Estimated by a model fitted to DFT

Formula & Symmetry & Case & Functional & Result \\
\hline
monoclinic HfO2 & - & nearest-neighbour pair of substitutional Lu on the Hf site and a vacancy left by a missing Hf atom & estimated HSE06 & binding energy of the pair in charge state 0 0.6 eV \\
4H-SiC & P63mc & Bi on Si's site next to vanadium (V, which isn't a vacancy) on Si's site & ML-predicted DFT-HSE06 & binding energy E$_{b}$ (Bi$_\text{Si}^{•}$ + vanadium$_\text{Si}^{×}$ -> (Bi$_\text{Si}$-vanadium$_\text{Si}$)$^{•}$, > 0 is attractive) 0.23 eV \\